# ML estimates for real and hypothetical materials

With ML-r2SCAN+rVV10 with HSE06 band edges, we obtain for Fm-3m Pd(111) on R-3 Ba2BiSbO6(0001) (remark: this method failed a lab check) a barrier height ΦBn of 1.87 eV.
With ML-r2SCAN, we obtain for amorphous Y61Si39 oxynitride with 36% N (remark: a learned potential made the glass) a predicted band gap (tail states included) of 3.25 eV.
With ML-r2SCAN+rVV10, we obtain for Al22FeH30O4 [P-1] an effective mass of electrons of 2.54 m_0.
With ML-r2SCAN, we obtain for CaLa3CrCu3Si12 [P-3m1] a predicted electronic band gap of 0.00 eV.